Values estimated by a neural network for real and hypothetical materials

Crystal & Symmetry & Functional & Remark & Result \\
\hline
Ag(001) on MgF2(101) (rutile structure) & - & ML-r2SCAN+rVV10 & this method failed a lab check & Wad (capped at 2γ_metal) 0.46 J/m^2 \\
potassium cuprate(III) (KCuO₂) & Immm, no. 71 & ML-r2SCAN+U & - & predicted Eg^dir 1.7 eV \\
Co(0001) [P6₃/mmc] on HgCdO₂(100) [C2/m] & - & ML-r2SCAN+rVV10 & - & dipole potential step across the interface 0.2 eV \\
SrLa₂V₂O₁₀ & Cm, no. 8 & ML-r2SCAN shifted to the HSE06 gap & - & direct absorption onset at α = 1 μm⁻¹ 4.5 eV \\
SrPdSe₂ & Cmcm, no. 63 & ML-r2SCAN+rVV10 shifted to the HSE06 gap & - & direct absorption onset at α = 1 μm⁻¹ 1.5 eV \\
ordered Ta₀.₅Nb₁.₅MnCo₃Si₂ & Pmmn, no. 59 & ML-r²SCAN & - & single-crystal elastic constant C12 127 GPa \\
Cu3TaF7 & Cm & ML-r2SCAN+U & - & B 30 GPa \\
Y₁₈Mn₃Si₆Te₂S₄₆ & P2₁/m, no. 11 & ML-r²SCAN & - & maximum phonon frequency 585 cm⁻¹ \\
a-In₁₆.₂Al₉.₈Ti₆Sn₅.₆O₆₂.₃ & - & ML-r2SCAN with HSE06's shift & a learned potential made the glass; this method failed a lab check & refractive index at 633 nm 2.02 \\
Cr₂Ni₆Ru & C2/m, no. 12 & ML-r²SCAN & - & unsigned degree of spin polarisation at EF 2 % \\
SrB₂C₂ & I4/mcm, no. 140 & ML-r2SCAN shifted to the HSE06 gap & - & predicted absorption onset energy minus bandgap 0.57 eV \\
Ba₄RhS & C2/m, no. 12 & ML-r2SCAN+rVV10 & - & Fermi velocity vF (rms) 3.0 ×10⁵ m/s \\
VIn17Al18P36 & Pm & ML-r2SCAN+rVV10 & - & vibrational free energy at 600 K -100 meV/atom \\
Pd2RhAu9 & P4/mmm & ML-r²SCAN & - & reflectance at a wavelength of 650 nm 63 % \\
La3Y3TaNbO16 & Cc & ML-r²SCAN & - & maximum d33 over all directions 8 pC/N \\
C₁₈H₁₂Dy₂O₁₄ & P1̄, no. 2 & ML-r2SCAN+rVV10 & - & mdh* 9 m₀ \\